Neither calculated nor measured, every value below is a machine-learned model's estimate of what the named method would find. Some random noise has been added.

For reference, the ML-estimated HSE06 incremental binding energy (separate cluster and interstitial minus the combined complex, all neutral) for the Li_i defect bound to the vacancy-dopant cluster Si2V in α-Ge is 1.87 eV.
For a substitutional manganese impurity at the germanium site complexed with the iron interstitial (Mn_Ge–Feᵢ) in zinc-blende SiGe (atomically ordered alloy), the ML-estimated HSE06 pair binding energy (positive = bound) for neutral defects is about 2.2 eV.
Applied to a Cu substitutional on Ge complexed with a Se substitutional on Si in zinc-blende SiGe (ordered alloy), ML-estimated HSE06 gives the pair binding energy for neutral defects (positive = bound) as 1.9 eV.
Entry for S_i-Fe_Ge in zinc-blende SiGe (an ordered alloy): ML-estimated HSE06 binding energy of the complex (energy cost of separating the pair) for neutral pair from neutral constituents = 1.27 eV.
For a system consisting of a Cl–C defect pair (Cl_{i}–C_{Ge}) in α-germanium, the ML-estimated HSE06 binding energy Eb (energy cost of separating the pair) for neutral pair from neutral constituents is about 0.42 eV.
Property: pairing energy for neutral defects (> 0 is attractive); system: a nitrogen–nickel defect pair (N(i)–Ni(i)) in diamond-cubic Ge; ML-estimated HSE06 value: about 1.6 eV.
Note that the ML-estimated HSE06 Eb for neutral defects (isolated defects minus complex) for Cu in an interstitial position complexed with Ru in an interstitial position in diamond cubic elemental silicon (Fd-3m) is about 0.59 eV.
